Machine-learning estimates, not calculations

{"compound": "zinc-blende ZnS", "space_group": "F-43m", "system": "F on S's site next to interstitial N", "method": "ML-estimated HSE06", "E_b for Fermi energy at the valence band edge (energy cost of separating the pair) [eV]": 0.15}
{"compound": "wurtzite ZnO", "system": "migration of the titanium interstitial, q = +1", "method": "ML-HSE06", "migration barrier [eV]": 1.06}
{"compound": "hexagonal La2O3", "system": "copper-iron pair (Cu(i)–Fe(i))", "method": "ML-predicted HSE06", "remark": "shallow levels aren't counted", "(+1/-1) charge transition level below the CBM [eV]": 0.81}
{"compound": "HfZrO4", "space_group": "Pc", "system": "germanium-yttrium pair (Ge(Zr)–Y(Hf)), atomically ordered alloy", "method": "ML-HSE06", "remark": "shallow levels aren't counted", "(+1/0) charge transition level above the VBM [eV]": 0.64}
{"compound": "GaP", "space_group": "F-43m", "system": "Sn migration by the interstitial mechanism, zinc-blende, charge +2", "method": "ML-estimated r2SCAN", "migration barrier [eV]": 1.35}
{"compound": "zinc-blende BN", "system": "migration of the palladium interstitial, q = 0", "method": "ML-predicted r2SCAN", "migration barrier [eV]": 1.1}
{"compound": "antiferrodistortive SrTiO3", "system": "gallium-silicon pair (Ga(Ti)–Si(Sr))", "method": "ML-HSE06", "E_b for (Ga(Ti)-Si(Sr))[+3] from Ga(Ti)[+1] + Si(Sr)[+2] (energy cost of separating the pair) [eV]": 0.35}
{"compound": "monoclinic HfO2", "system": "boron-fluorine pair (B(Hf)–F(O))", "method": "ML-estimated HSE06", "E_b for neutral defects (energy cost of separating the pair) [eV]": 5.4}
{"compound": "α-Al2O3", "space_group": "R-3c", "system": "arsenic-silicon pair (As(Al)–Si(Al))", "method": "ML-estimated HSE06", "E_b for Fermi energy at the valence band edge (energy cost of separating the pair) [eV]": -0.8}
{"compound": "rutile TiO2", "space_group": "P42/mnm", "system": "C on O's site next to Li on Ti's site", "method": "ML-predicted HSE06", "E_b for neutral defects (energy cost of separating the pair) [eV]": 7.04}
{"compound": "wurtzite GaN", "space_group": "P63mc", "system": "oxygen-iron pair (O(N)–Fe(i))", "method": "estimated HSE06", "E_b for neutral defects (energy cost of separating the pair) [eV]": 0.14}
{"compound": "diamond-cubic Ge", "system": "migration of the copper interstitial, q = +2", "method": "estimated r2SCAN", "migration barrier [eV]": 0.23}
{"compound": "quartz (SiO2)", "space_group": "P3221", "system": "niobium-sulfur pair (Nb(Si)–S(O))", "method": "estimated HSE06", "remark": "shallow levels aren't counted", "(0/-1) charge transition level above the VBM [eV]": 5.79}
{"compound": "α-SnO", "space_group": "P4/nmm", "system": "Ge on Sn's site next to Si on O's site", "method": "estimated HSE06", "E_b for (Ge(Sn)-Si(O))[0] from Ge(Sn)[0] + Si(O)[0] (energy cost of separating the pair) [eV]": 0.54}
{"compound": "Cu2O", "space_group": "Pn-3m", "system": "interstitial Co next to interstitial Co", "method": "ML-HSE06", "remark": "shallow levels aren't counted", "(+2/+1) charge transition level below the CBM [eV]": 1.24}
{"compound": "c-In2O3", "system": "phosphorus-hydrogen pair (P(O)–H(i))", "method": "ML-estimated HSE06", "E_b for Fermi energy at the conduction band edge (energy cost of separating the pair) [eV]": 0.94}
{"compound": "3C-SiC", "space_group": "F-43m", "system": "B on C's site next to K on C's site", "method": "estimated HSE06", "E_b for (B(C)-K(C))[+2] from B(C)[0] + K(C)[+2] (energy cost of separating the pair) [eV]": 1.69}
{"compound": "diamond-cubic C", "system": "migration of the nickel interstitial, q = +2", "method": "ML-predicted r2SCAN", "migration barrier [eV]": 0.93}
{"compound": "c-Si", "system": "complex of interstitial potassium and interstitial vanadium", "method": "ML-HSE06", "E_b for (K(i)-vanadium(i))[+2] from K(i)[+1] + vanadium(i)[+1] (energy cost of separating the pair) [eV]": -0.01}
{"compound": "orthorhombic NiSi", "system": "silicon-vacancy-assisted migration of silicon-site cobalt", "method": "surrogate r2SCAN", "migration barrier [eV]": 1.76}
{"compound": "TiSi2", "space_group": "Fddd", "system": "Ru migration by the vacancy mechanism, C54, on Si's site, paired with a vacancy of Si", "method": "estimated r2SCAN", "migration barrier [eV]": 1.4}
{"compound": "baddeleyite (ZrO2)", "system": "vacancy-beryllium pair (V(O)–Be(i))", "method": "ML-HSE06", "remark": "shallow levels aren't counted", "(+4/+2) charge transition level below the CBM [eV]": 2.28}
{"compound": "zinc-blende SiGe", "space_group": "F-43m", "system": "F on Ge's site next to Pd on Ge's site, an ordered alloy", "method": "ML-predicted HSE06", "E_b for (F(Ge)-Pd(Ge))[-2] from F(Ge)[-1] + Pd(Ge)[-1] (energy cost of separating the pair) [eV]": 0.89}
{"compound": "zinc-blende GaAs", "space_group": "F-43m", "system": "Zn on Ga's site next to interstitial Cu", "method": "ML-HSE06", "E_b for neutral defects (energy cost of separating the pair) [eV]": 1.86}